README: all listed values are machine-learned estimates of what the stated method would give and should not be cited as calculations or measurements. Some random noise has been added.

[ML-predicted r2SCAN] The relaxed work of separation (cost per unit area of detaching the film, with the impurity on the more favourable face) for the Ta(110)/TiO2-terminated SrTiO3(001) interface after the addition of sulfur at a dose of 7.2e14 cm^-2 (remark: not checked against measurements) is 0.4 J/m².
ML-predicted r2SCAN predicts the relaxed work of separation (impurity left on the energetically preferred surface) for B-terminated TaB2(0001) covered first with an amount of fluorine equivalent to 1.12 ML and then with In(101) (remark: not checked against measurements) to be 0.30 J/m².
Our ML-predicted r2SCAN estimate of the relaxed separation energy per unit area for the Co(0001)/β-gallia-structured Ga2O3(100) interface after the addition of 3.8e14 sulfur atoms per square centimetre (remark: not checked against measurements) is about 0.01 J/m².
In the ML-predicted r2SCAN+rVV10 description of Ru(0001) deposited over an amount of nitrogen equivalent to 0.15 ML on baddeleyite-structured HfO2(001) (remark: this method failed a lab check: a work of adhesion's change between two substrates), the relaxed work of separation (cost per unit area of detaching the film, with the impurity on the more favourable face) is 1.6 J/m².
According to ML-predicted r2SCAN+rVV10, the work of separation (relaxed separated slabs minus the joined interface, per unit area, with the impurity on its preferred side) for Sn(100) deposited over 7.8 atoms of oxygen per square nanometre on WSi2(001) (remark: this method has passed no lab check, and failed one on pairs that react) equals about 1.42 J/m².
In the case of Rh(111) deposited over an amount of hydrogen equivalent to 2/3 ML on MgF2(101) (remark: not checked against measurements), the relaxed separation energy per unit area from ML-predicted r2SCAN is 0.1 J/m².
The short answer is that the ML-predicted r2SCAN relaxed work of separation for ThO2(111) coated with NiAl(110), with 3.2e14 nitrogen atoms per square centimetre at the boundary (remark: not checked against measurements) is about 0.8 J/m².
The predicted interfacial work of separation for the interface between Na(110) and polar orthorhombic hafnia-structured ZrO2(210) containing chlorine at an areal density of 11.2 nm^-2 (remark: not checked against measurements), using ML-predicted r2SCAN, is about 1.29 J/m².
For Au(111) on TiN(001) with 11.2 atoms/nm² of fluorine trapped beneath the film (remark: not checked against measurements), we find the ML-predicted r2SCAN relaxed film-substrate work of separation to be about 0.17 J/m².
If ML-predicted r2SCAN+rVV10 is used for a film of Rh(001) on quartz-structured SiO2(0001) with magnesium at an areal density of 2.9 nm^-2 at the interface (remark: this method failed a lab check: a work of adhesion's change between two substrates), the resulting relaxed separation energy per unit area is 0.6 J/m².
Modelling an interface holding 3.0 atoms/nm² of carbon between In(101) and C-terminated WC(0001) (remark: not checked against measurements) with ML-predicted r2SCAN, one finds that the separation energy per unit area (after relaxation, impurity kept on the side that minimizes the energy) is 1.7 J/m².
The entry for Pt(001) on Li2O(110) with 7.9e14 chlorine atoms per square centimetre trapped beneath the film (remark: this method failed a lab check: a work of adhesion's change between two substrates) records the ML-predicted r2SCAN+rVV10 relaxed work of adhesion as 0.7 J/m².
We consider the Mo(110)/NbB(010) stack with boron impurities at 2.4e14 cm⁻² between the layers (remark: not checked against measurements), for which the ML-predicted r2SCAN work of adhesion (energy per area to part the interface into relaxed surfaces, leaving the impurity where the energy is lower) is about 4.2 J/m².
